Estimated by a model fitted to DFT

compound; theory; remark; work of separation [J/m²]
P6/mmm ZrB2(10-11) on R-3m RbTmO2(0001); estimated r²SCAN+rVV10; this method failed a lab check: work of separation; 0.43
film of trigonal Sb2Te(0001) on hexagonal Na3As(0001); estimated r²SCAN+rVV10; this method failed a lab check: work of separation; 0.44
film of face-centered cubic Pt(111) on orthorhombic IrSi(010); estimated r²SCAN+rVV10; -; 4.02
film of B2 TbZn(100) on cubic BAs(110); estimated r²SCAN+rVV10; this method failed a lab check: work of separation; 2.76
Fm-3m Cu(100) on Cmcm CrB(111); estimated r²SCAN+rVV10; -; 3.71
film of rhombohedral RbHoS2(10-14) on cubic PbTe(111); estimated r²SCAN+rVV10; -; 0.44
Cmcm LaRh(010) on P63/mmc ZrNi3(10-10); estimated r²SCAN+rVV10; -; 2.74
film of cubic AlAs(100) on antifluorite K2Te(110); estimated r²SCAN+rVV10; -; 0.91
film of cubic ScPt(110) on cubic ThN(110); estimated r²SCAN+rVV10; -; 2.29
film of tetragonal AgIn5Se8(001) on monoclinic Al2O3(100); estimated r²SCAN+rVV10; -; 0.32
film of trigonal SiTe2(01-11) on body-centered cubic V(111); estimated r²SCAN+rVV10; -; 3.56
film of orthorhombic Ru5Si3(100) on trigonal GaPO4(0001); estimated r²SCAN+rVV10; this method failed a lab check: work of separation; 2.22
film of monoclinic Pt6Si5(001) on cubic CoSi(111); estimated r²SCAN+rVV10; -; 3.87
Amm2 KNbO3(010) on I4/mmm Ba2ZrO4(001); estimated r²SCAN+rVV10; -; 0.58
Fm-3m HfN(100) on P-3m1 Sb2Te(0001); estimated r²SCAN+rVV10; -; 1.13
film of orthorhombic BaI2(001) on loellingite FeAs2(010); estimated r²SCAN+rVV10; -; 0.41
film of β-Co(110) on tetragonal Pr2O2Te(101); estimated r²SCAN+rVV10; this method failed a lab check: work of separation; 1.53
film of orthorhombic ZrPtGe(100) on hexagonal NiSb(10-10); estimated r²SCAN+rVV10; -; 3.19
film of cubic InAs(110) on cubic MgRh2O4(110); estimated r²SCAN+rVV10; -; 2.31
film of cubic ScAl3(110) on chalcopyrite MgGeAs2(110); estimated r²SCAN+rVV10; this method failed a lab check: work of separation; 1.64
R-3m B(01-12) on Pnma SrCaSn(100); estimated r²SCAN+rVV10; -; 2.01
film of cubic YPt3(110) on hexagonal Hf2S(10-10); estimated r²SCAN+rVV10; -; 3.84
film of tetragonal Pd4Se(100) on δ-TaNi3(001); estimated r²SCAN+rVV10; -; 4
film of hexagonal Pt2Si3(0001) on tetragonal VNi3(101); estimated r²SCAN+rVV10; -; 4.25
HfGeO4(112) with a Sc(0001) overlayer; estimated r²SCAN+rVV10; this method failed a lab check: a work of adhesion's change between two substrates; 3.55
film of cubic Ca(100) on cubic SrS(100); estimated r²SCAN+rVV10; this method failed a lab check: work of separation; 0.5
film of cubic TmAu(111) on hexagonal YCu5(0001); estimated r²SCAN+rVV10; -; 2.97
film of D019 Ti3Al(0001) on orthorhombic perovskite BaTiO3(100); estimated r²SCAN+rVV10; this method failed a lab check: work of separation; 2.82
film of tetragonal Zr5Te4(100) on hexagonal Zn(0001); estimated r²SCAN+rVV10; -; 0.52
film of hexagonal PtSn(10-10) on C49 ZrSi2(021); estimated r²SCAN+rVV10; -; 1.87
film of tetragonal WSi2(110) on anti-ThCr2Si2-type Gd2BiO2(103); estimated r²SCAN+rVV10; -; 1.84
film of tetragonal Pt2Si(100) on cubic RuAl(100); estimated r²SCAN+rVV10; -; 4.11